Neural-network predictions (not calculations):

With ML-r²SCAN, we obtain for RhHf5 (P-62m) a plasma frequency of 3.29 eV.
With ML-r²SCAN, we obtain for cubic Os2HfSn (Fm-3m, No. 225) a mean lattice thermal conductivity with one isotope of each element at 300 K by the Boltzmann equation in r2SCAN of 27.1 W/(m K).
Calculations on the InxGa1−xSb (x = 0.4375)/In0.3125Al0.25Ga0.4375Sb interface on a (001) GaSb substrate with ML-HSE06 with spin–orbit coupling (remark: this method failed a lab check) yield a hole barrier from the first layer into the second of 0.14 eV.
With ML-r²SCAN, we obtain for the (0 1 0) facet of orthorhombic Y5Si6 (Cmmm, No. 65) a surface energy of 1.03 J/m².
Calculations on C26H30O10 (P-1) with ML-r²SCAN+rVV10 (remark: without LO-TO splitting) yield a highest zone-center phonon of 3312 cm⁻¹.
With ML-HSE06 with spin–orbit coupling, we obtain for InP0.9375Sb0.0625/Cd0.9375Mg0.0625S0.9375Te0.0625 on GaAs(001) (remark: this method failed a lab check) an electron barrier from the first layer into the second of -0.22 eV.
Calculations on the SrHfO3/KTaO3 interface on a (001) SrGeO3 substrate with an ML model of a dielectric-dependent hybrid with spin–orbit coupling (remark: this method failed a lab check) yield a hole barrier from the first layer into the second of 0.08 eV.
Calculations on melt-quenched amorphous iron-tantalum-phosphorus (81 at.% Fe, 8 at.% Ta and 11 at.% P) with ML-r²SCAN (remark: a learned potential made the glass; the modulus is about 15% above a fully relaxed glass's) yield a Young's modulus of 148 GPa.
With ML-r²SCAN, we obtain for the (310) surface of KHoS2O8 (C2/c) a surface energy of 0.41 J/m².
Calculations on Fe3TeCl4 (P213) with ML-r²SCAN+U+rVV10 yield a shear modulus of 9.0 GPa.
Calculations on orthorhombic Sr6Bi3P2S4I12 (Cmcm, No. 63) with ML-r²SCAN yield a plasma frequency of 1.14 eV.
With ML-r²SCAN, we obtain for Ba as a dilute alloying solute in hexagonal Sb (antimony) (P6_3/mmc, No. 194) a heat of solution from its element of -1.17 eV.
Calculations on monoclinic Ca3MnAl2Te7 (C2, No. 5) with ML-r²SCAN+rVV10 yield a mean lattice thermal conductivity with one isotope of each element at 300 K by the Boltzmann equation in r2SCAN of 0.63 W/(m K).
Calculations on Y14Mg2Cu48Bi3 (P63mc) with ML-r²SCAN yield a shear modulus of 42.2 GPa.
With an ML model of a learned potential, we obtain for glassy Al-Si-Ti-O (cation ratio Al:Si:Ti = 47:42:11) a density of 2.58 g/cm³.
With ML-HSE06 with spin–orbit coupling, we obtain for In0.625Ga0.375Sb/AlSb on GaSb(001) (remark: this method failed a lab check) a hole barrier from the first layer into the second of 0.64 eV.
Calculations on the (0 1 0) facet of triclinic Ti6Sn7O26 (P-1, No. 2) (from the bulk band edges) with ML-r²SCAN yield an ionization energy of 7.75 eV.
Calculations on tetragonal AgInSiS4 (I-4, No. 82) with ML-r²SCAN and r²SCAN+rVV10 yield an electronic permittivity of 5.46.
With ML-r²SCAN+rVV10, we obtain for the (100) surface of Na5Co2S5 (I4mm) a surface energy of 0.51 J/m².
Calculations on Fm-3m Al(110) on Pnma SrTa2O6(100) with ML-r²SCAN+rVV10 with HSE06 band edges (remark: this method failed a lab check) yield an electron barrier of 0.12 eV.
With ML-r²SCAN, we obtain for the (001) surface of In3Cu18NiSnPd15 (Pm) a work function of 4.66 eV.
Calculations on orthorhombic Mn(N2H4)(SeO4) (Pccn, No. 56) with ML-r²SCAN yield a predicted band gap of 2.53 eV.
Calculations on the (0 0 1) facet of tetragonal TbPdSb2 (P4/nmm, No. 129) with ML-r²SCAN yield a surface energy of 0.78 J/m².
With ML-r²SCAN, we obtain for the a-SiO2/a-HfO2 heterostructure with a ternary oxide interlayer of 75 cation% Ti and 25 cation% La (remark: a learned potential made the glass; this method failed a lab check; the HfO2 is largely crystalline) a threshold shift of -0.219 V.